compound & space group & functional & predicted energy band gap [eV] \\
\hline
In₇Cd₇Al₂P₂₄ & P1̄ & ML-DD-r2SCANH with spin-orbit coupling & 0.9 \\
Ag₂CuV₃La₂Te₃S & Pnma & ML-HSEsol & 0.9 \\
VAlAg₂S₄ & Cc & ML-HSE06 hybrid DFT & 1.7 \\
Ga₃AlCa₈Te₄ & Cmcm & ML-HSE06 hybrid DFT & 0.0 \\
AcPb₂NaS₄ & I4/mmm & ML-HSE06 hybrid DFT & 1.3 \\
Zn₂CdMgSe₄ & I4̄ & ML-GW (G0W0@r2SCAN) & 2.8 \\
Y₃O₄Br & Cmcm & ML-HSE06 hybrid DFT & 5.8 \\
CuAg₃F₈ & R3̄m & ML-HSE06 hybrid DFT & 0.0 \\
SrMgPbO4 & Pmc21 & ML-HSE06 hybrid DFT & 2.6 \\
Tl₂Be₃O₅Te & P4/mmm & ML-DD-r2SCANH with spin-orbit coupling & 1.6 \\
RhNi₂Cr & P4/mmm & ML-HSE06 hybrid DFT & 0.0 \\
InKP₅O₇ & P2₁/m & ML-evGW0 & 3.3 \\
Rh2(TeO3)3 & P-1 & ML-HSE06 hybrid DFT & 2.6 \\
Bi3B7O12 & P-1 & ML-HSE06 hybrid DFT & 0.7 \\
SnIn₃Ni₂Mo₂Ti₄Li₃ & Cm & ML-HSE06 with spin-orbit coupling & 0.6 \\
SrNa₃Cs₄AsTe₃ & C2/m & ML-HSE06+D3 & 2.0 \\
ScCaTlCl₆ & P3̄1c & ML-G0W0 with spin-orbit coupling & 5.9 \\
Pd₃CdBeBa₂O₁₀ & R3̄m & ML-HSE06 hybrid DFT & 2.9 \\
Th₄Ge₂S & R3̄m & ML-HSE06 hybrid DFT & 0.0 \\
RhGdSr₃O₆ & R3̄c & ML-DD-RSH-CAM & 5.3 \\
RbBiF4 & Ama2 & ML-DD-r2SCANH with spin-orbit coupling & 7.8 \\
MnZn₁₅Si₁₆N₃₂ & P1 & ML-HSE06 hybrid DFT & 3.9 \\
CrAg₂Ca₆Te₃ & P1̄ & ML-HSE06 hybrid DFT & 0.0 \\
Na₄Zn₃As₃O₁₂F & Cmmm & ML-HSE06 hybrid DFT & 4.7 \\